Surrogate-model predictions

| crystal | theory | work of separation [J/m²] |
|---|---|---|
| V3B4(001)/TiSe(10-10) | ML-r2SCAN+rVV10 | 2.8 |